Estimated by a model fitted to DFT

With ML-estimated r2SCAN, we obtain for interstitial Fe atoms with charge +2 in Si (diamond-cubic) a migration energy of 0.72 eV.

Calculations on S at a site normally held by O and one Be atom in place of a host Si atom side by side in α-quartz SiO2 with ML-predicted HSE06 yield a binding energy of the -2 complex of 0.7 eV.

Calculations on a complex of the Mg-on-Si substitution and Na occupying one C site at nearest-neighbour separation in 4H-SiC with ML-HSE06 (remark: shallow levels aren't counted) yield a position of the +2/+1 level above the VBM of 0.69 eV.

Calculations on Ag on Hf's site next to K on Hf's site in baddeleyite-type HfO2 with ML-estimated HSE06 (remark: shallow levels aren't counted) yield a 0/-1 thermodynamic level (from VBM) of 1.07 eV.

With ML-HSE06, we obtain for the C interstitial with charge 0 in ZrO2 (tetragonal) a kinetic barrier to long-range diffusion of 1.88 eV.

Calculations on a complex of Li at an interstitial site and vanadium at an interstitial site in α-GaN with ML-predicted HSE06 (remark: shallow levels aren't counted) yield a transition level above valence band (+4/+3) of 0.84 eV.

With ML-HSE06, we obtain for the Fe_Si-In_Si pair in β-Si3N4 (remark: shallow levels aren't counted) a transition level above valence band (0/-1) of 0.91 eV.

Calculations on the nearest-neighbour pair of an extra Mn atom between lattice sites and the Ag-on-Si substitution in Si2N2O in Cmc21 with ML-predicted HSE06 (remark: shallow levels aren't counted) yield a transition level above valence band (+1/0) of 1.77 eV.